CrB(111) on top of AlBN2(010) (Pmc21) [wurtzite (10-10)]
functional: ML-r²SCAN+rVV10 with HSE06 band edges
remark: this method failed a lab check
n-SBH: 2.69 eV

YPt3(100) on top of Cu2CdGeTe4(001)
functional: ML-r²SCAN+rVV10 with HSE06 band edges
remark: this method failed a lab check
n-SBH: 0.33 eV

P63/mcm Sc5Ge3(0001) on Fd-3m C(110)
functional: ML-r²SCAN+rVV10 with HSE06 band edges
remark: this method failed a lab check
n-SBH: 4.21 eV

LaNi2(110) on top of AlPO4(0001)
functional: ML-r²SCAN+rVV10 with HSE06 band edges
remark: this method failed a lab check
n-SBH: 2.29 eV

Pm-3m HoMg(100) on F-43m InAs(110)
functional: ML-r²SCAN+rVV10 with HSE06 band edges
remark: this method failed a lab check; 4f levels left out
n-SBH: -0.33 eV

CuAl2(101) on top of Ca2SiO4(010)
functional: ML-r²SCAN+rVV10 with HSE06 band edges
remark: this method failed a lab check
n-SBH: 1.60 eV

Pm-3m ScAl3(110) on R-3m KErS2(10-14)
functional: ML-r²SCAN+rVV10 with HSE06 band edges
remark: this method failed a lab check; 4f levels left out
n-SBH: 0.58 eV

I4/mmm MoSi2(001) on P-3m1 La2O2S(0001)
functional: ML-r²SCAN+rVV10 with HSE06 band edges
remark: this method failed a lab check
n-SBH: 1.13 eV

WC(11-20) on top of CaAgP(10-10)
functional: ML-r²SCAN+rVV10 with HSE06 band edges
remark: this method failed a lab check
n-SBH: -0.08 eV

Fm-3m Pt(100) on I4mm Pb2ZrTiO6(100) [perovskite (110)]
functional: ML-r²SCAN+rVV10 with HSE06 band edges
remark: this method failed a lab check
n-SBH: 1.58 eV

Ni2Si(100) on top of K2SnCl6(100)
functional: ML-r²SCAN+rVV10 with HSE06 band edges
remark: this method failed a lab check
n-SBH: 0.39 eV

Ta2C(0001) on top of Rb3AuO(110)
functional: ML-r²SCAN+rVV10 with HSE06 band edges
remark: this method failed a lab check
n-SBH: 0.70 eV

Th(111) on top of InF3(0001)
functional: ML-r²SCAN+rVV10 with HSE06 band edges
remark: this method failed a lab check
n-SBH: 0.04 eV

ThRh3(111) on top of HgCdTe2(001) [zincblende (100)]
functional: ML-r²SCAN+rVV10 with HSE06 band edges
remark: this method failed a lab check
n-SBH: -0.30 eV

TaRu(101) on top of Sb2Te3(0001)
functional: ML-r²SCAN+rVV10 with HSE06 band edges
remark: this method failed a lab check
n-SBH: -0.16 eV

NbP(101) on top of orthorhombic BiVO4(010)
functional: ML-r²SCAN+rVV10 with HSE06 band edges
remark: this method failed a lab check
n-SBH: 0.42 eV

Pm-3m SrMg(100) on P63mc GaN(10-10)
functional: ML-r²SCAN+rVV10 with HSE06 band edges
remark: this method failed a lab check
n-SBH: 1.06 eV

Pbcn W2C(111) on F-43m ZnSe(110)
functional: ML-r²SCAN+rVV10 with HSE06 band edges
remark: this method failed a lab check
n-SBH: 0.69 eV

Fd-3m NdMg2(100) on Pnma BaCu2Se2(100)
functional: ML-r²SCAN+rVV10 with HSE06 band edges
remark: this method failed a lab check; 4f levels left out
n-SBH: 0.58 eV

CuSe2(010) on top of TiO2(101) (I41/amd)
functional: ML-r²SCAN+rVV10 with HSE06 band edges
remark: this method failed a lab check
n-SBH: 0.61 eV

CoSi2(110) on top of Na2Se(111)
functional: ML-r²SCAN+rVV10 with HSE06 band edges
remark: this method failed a lab check
n-SBH: 2.17 eV

HoAs(100) on top of tetragonal ZrO2(001)
functional: ML-r²SCAN+rVV10 with HSE06 band edges
remark: this method failed a lab check; 4f levels left out
n-SBH: 1.13 eV

Ti2GaC(0001) on top of IrF3(10-11)
functional: ML-r²SCAN+rVV10 with HSE06 band edges
remark: this method failed a lab check
n-SBH: 1.75 eV

Pm-3m YPd3(100) on I-42d MgGeAs2(001)
functional: ML-r²SCAN+rVV10 with HSE06 band edges
remark: this method failed a lab check
n-SBH: 0.97 eV